Estimates for ideal, clean interfaces

ML-estimated r2SCAN+rVV10 gives rhombohedral Al4C3(0001) covered by hexagonal GaN(11-20) a work of separation of 1.41 J/m².
ML-estimated r2SCAN+rVV10 gives Al(111) on top of lithiophosphate-type Li3PO4(010) (remark: this method failed a lab check: a work of adhesion's change between two substrates) a work of separation of 0.51 J/m².
ML-estimated r2SCAN+rVV10 gives Pt3Sn(111) on top of anti-CdI2-type Nb2C(0001) (remark: this method has passed no lab check, and failed one on pairs that react) a work of separation of 4.78 J/m².
ML-estimated r2SCAN+rVV10 predicts that trigonal SrMg2Sb2(0001) covered by trigonal SiO2(10-10) has a work of separation of 1.93 J/m².
ML-estimated r2SCAN+rVV10 predicts that Sr(111) on NbO(110) (niobium monoxide structure) (remark: this method has passed no lab check, and failed one on pairs that react) has a work of separation of 1.88 J/m².
ML-estimated r2SCAN+rVV10 predicts that tetragonal PrOCl(001) covered by cubic GeTe(110) has a work of separation of 0.28 J/m².
ML-estimated r2SCAN+rVV10 predicts that Pnma YCuS2(100) on I41/a CaWO4(101) has a work of separation of 0.74 J/m².
ML-estimated r2SCAN+rVV10 predicts that trigonal Ti2O(01-11) covered by cubic LaRh2(100) has a work of separation of 3.75 J/m².